Estimates, from a fitted model

For each compound: ML-estimated thermal conductivity [W m⁻¹ K⁻¹]; ML-estimated Debye temperature Θ_D [K]; ML-estimated melting point [K]
BaH4SO6: 1.08 290 714
strontium neodymium fluoride Sr0.34Nd0.001F2.66: 1.25 200 305
cadmium manganese telluride Cd0.07Mn0.93Te: 1.76 190 1318
zinc magnesium selenide Zn0.96Mg0.04Se: 8.0 270 1680
strontium terbium titanium oxide SrTb2Ti3O10: 1.57 530 1997
technetium silver antimonide Tc4Ag3Sb: 14.7 270 1469
ReP2O5: 5.9 330 1009
Sr3TiSn2O9: 3.49 520 2109
intermetallic CuBeBi: 28.6 240 922
BeC1.9Cr0.1O4: 5.1 430 847
FeH12C2N1.5Cl4O0.5: 1.53 270 420
Cs3K15Fe2Te11: 0.80 140 1003
MnF4: 2.69 310 527
Er5N2Br9: 1.39 170 1178
Zn2Si2AlP5: 13.9 470 1696
PdSO: 12.9 250 953
calcium gallium antimonide Ca5Ga2Sb6: 1.38 240 1291
intermetallic CeTl12Fe4: 6.7 150 854
MgAl15C10N5: 12.1 840 2116
orthorhombic calcium iridium oxide Ca3Ir2O7 (Ccce, no. 68): 4.60 380 1792
tetragonal Nd2Si2S7 (P4_1, no. 76): 0.92 290 1370
CsInSb4: 0.81 150 793
rhombohedral cesium palladium bromide Cs4PdBr6 (R-3c, no. 167): 0.446 110 775
barium magnesium sulfide BaMg5S6: 2.30 390 1830